Surrogate-model predictions for real and hypothetical materials:

| Compound | Space group | Functional | Estimated band gap [eV] |
|---|---|---|---|
| Cs4MgBeCd4Te8 | P-4b2, No. 117 | ML-r²SCAN+rVV10 | 1.90 |